Output of a DFT surrogate:

## amorphous Er0.7Ba0.3O0.82N0.35 on GaN
ML-r2SCAN with hybrid band edges results
remark: a learned potential made the glass; this method failed a lab check; 4f levels left out
electron barrier: 0.66 eV